Surrogate-model predictions

Q: What does ML-estimated HSE06 give for the nearest-neighbour configuration of the Ba_Ga substitutional defect and the Mg-on-Ga substitution in α-GaN?
A: The energy gain upon Ba_Ga(-1) + Mg_Ga(-1) → Ba_Ga–Mg_Ga(-2) is -0.35 eV.